Please note that all values here are machine-learned estimates of the indicated method's results, not actual calculations or measurements. Some random noise has been added.

The estimated HSE06 result for the pair binding energy (neutral charge states, negative if unbound) of a vacancy left by a missing Si atom in SiGe, ordered as zinc blende (the real alloy is random) after capturing an extra Mn atom between lattice sites is 2.8 eV.
Density functional theory with estimated r2SCAN puts the segregation energy (final minus initial energy as the dopant leaves the semiconductor interior for the best interface site) for the Hf interstitial at the buried interface of Pt (fcc)-covered Ge(001) (remark: an idealized interface) at about -3.2 eV.
With estimated r2SCAN, the segregation energy (minimum dopant energy over interface sites minus its energy within the semiconductor) for an interface between W (bcc) and Ge(001) containing an interstitial S atom (remark: an idealized interface) is -1.8 eV.
The estimated r2SCAN data give the relaxed separation work (lower of the values for leaving the impurity on the film or on the substrate) for the Al3Sc(111)/TiSi(001) (FeB structure) stack with an amount of O equivalent to 0.60 ML between the layers (remark: not checked against measurements) as 0.8 J/m².
For the complex binding energy (sum of the two neutral formation energies minus that of the neutral pair) for the 1NN complex of the Ag interstitial with an interstitial O atom in bulk 2H-WS2, the estimated HSE06 value is 0.98 eV.
The estimated r2SCAN value of the relaxed separation work for Sn(100) on YF3(010) (β-YF3 structure) with Cl impurities at 1.3e15 cm⁻² trapped beneath the film (remark: not checked against measurements) is about 0.1 J/m2.
